Output of a DFT surrogate (not simulated directly).

formula  space group  theory  Abbe's number
Zn<sub>2</sub>SO<sub>3</sub>F<sub>2</sub>  No. 62  ML-r2SCAN shifted to the HSE06 gap  54.1
SrSnSe<sub>2</sub>O<sub>8</sub>  No. 147  ML-r2SCAN shifted to the HSE06 gap  29.8
Hg<sub>3</sub>(BO<sub>3</sub>)<sub>2</sub> (mercury(II) orthoborate)  No. 167  ML-r2SCAN shifted to the HSE06 gap  25.7
NaRbBrClF<sub>8</sub>  No. 15  ML-r2SCAN shifted to the HSE06 gap  30.2
Fe<sub>2</sub>HfCa<sub>2</sub>O<sub>6</sub>  No. 65  ML-r2SCAN shifted to the HSE06 gap  24.3
SrPb2(BO3)2  P-3  ML-r2SCAN+rVV10 shifted to the HSE06 gap  25.5
Rh<sub>2</sub>Ag<sub>3</sub>Li<sub>6</sub>SrF<sub>23</sub>  No. 12  ML-r2SCAN shifted to the HSE06 gap  7.0
LiAlP4O12  Pbcn  ML-r2SCAN shifted to the HSE06 gap  92
FeHoGe<sub>2</sub>O<sub>7</sub>  No. 14  ML-r2SCAN shifted to the HSE06 gap  31.9
PoSe<sub>3</sub>I<sub>4</sub>Cl<sub>12</sub>  No. 19  ML-r2SCAN+rVV10 shifted to the HSE06 gap  6.06
Y<sub>2</sub>Ba<sub>3</sub>O<sub>5</sub>Br<sub>2</sub>  No. 176  ML-r2SCAN shifted to the HSE06 gap  39.5
HfTe<sub>2</sub>F<sub>12</sub>  No. 58  ML-r2SCAN shifted to the HSE06 gap  51.0